At the ML-r2SCAN+U level, BY8O16P3F4 (P1, #1) shows a formation energy from the elements of -3.55 eV/atom.